All values below are estimates from a machine-learned model of what the named method would give, not calculations or measurements. Some random noise has been added.

In this work, the defect-pair binding energy (all species neutral, positive for attraction) for N substituting for O and interstitial Mo on neighbouring sites in SrTiO3 at the ML-predicted HSE06 level is 3.47 eV.
Turning to a defect pair in wurtzite BeO with one In atom in place of a host Be atom next to a single O interstitial, the ML-predicted HSE06 pairing energy (isolated neutral defects minus neutral pair, positive if bound) amounts to 5.72 eV.
What does ML-predicted HSE06 give for the pair dissociation energy (energy needed to split the neutral pair into isolated neutral defects) of the Sc_In substitutional defect as a nearest neighbour of substitutional Se on the P site in InP (F-43m)? about 0.6 eV.
At the ML-predicted HSE06 level, the binding energy (separated minus paired, all defects neutral) for the V_Zn defect in the first coordination shell of one Ni atom in place of a host Zn atom in ZnTe is 1.3 eV.
Modelling a single Cr atom replacing Mo with a single Ru adatom as its nearest neighbour in monolayer MoSe2 (remark: all defects neutral) with ML-predicted HSE06, one finds that the defect-pair binding energy is about 1.9 eV.
Within the ML-predicted HSE06 approximation, the pairwise binding energy for a pair of adjacent defects in litharge-type SnO comprising one Re atom in place of a host Sn atom and Br on the O sublattice (remark: all defects neutral) takes the value 1.3 eV.
As for H at an interstitial site as a nearest neighbour of the S-on-O substitution in rutile GeO2, the binding energy (cost of moving the two defects far apart, all species neutral) with ML-predicted HSE06 comes out at about -0.4 eV.
For a single Cl atom replacing O adjacent to interstitial W in rutile SnO2 (remark: all defects neutral), the ML-predicted HSE06 defect-pair binding energy is -0.51 eV.
We report the ML-predicted HSE06 pair dissociation energy (energy needed to split the neutral pair into isolated neutral defects) for the first-neighbour pair formed by an interstitial Co atom and B at a site normally held by Sn in rutile SnO2 as 4.75 eV.
The entry for the 1NN complex of one O atom in an interstitial position with substitutional Bi on the Sb site in GaSb records the ML-predicted HSE06 association energy (energy released on pairing, with all species neutral) as 0.7 eV.
What does ML-predicted HSE06 give for the binding energy (energy released when two neutral defects form a neutral pair) of Mn substituting for In directly beside Ca on the Ga sublattice in In0.5Ga0.5As, with In and Ga in alternate (001) planes (the real alloy is mostly random)? 0.9 eV.
Going by ML-predicted HSE06, the pair binding strength (energy by which the neutral pair lies below its separate neutral constituents) for the Ca_Zr substitutional defect adjacent to the Sc_i defect in ZrO2 should be about 6.4 eV.
The ML-predicted HSE06 functional places the neutral-pair binding energy (positive when the pair is more stable than its separate neutral parts) for wurtzite GaN containing S at an interstitial site and Br on the N sublattice as nearest neighbours at 2.4 eV.
For a single Br atom replacing O immediately neighbouring Co at a site normally held by Hf in HfO2 (P21/c), the neutral-state binding energy expected from ML-predicted HSE06 is 6.2 eV.
Note on a defect pair in monolayer MoTe2 with the Mo vacancy next to one H atom in place of a host Mo atom: pairing energy (isolated neutral defects minus neutral pair, positive if bound) with ML-predicted HSE06 is 1.2 eV.
At the ML-predicted HSE06 level, the neutral-state binding energy for a complex of an interstitial Li atom and an interstitial B atom at nearest-neighbour separation in MgO is 1.5 eV.
